Surrogate-model predictions.

Compound	Symmetry	System	Functional	Energy to exchange two nearby atoms [eV]
Sc-Sn compound Sc$_3$Sn	Pm$\bar{3}$n	Sn_Sc + Sc_Sn antisite pair, charge: 0	ML-r2SCAN	2.14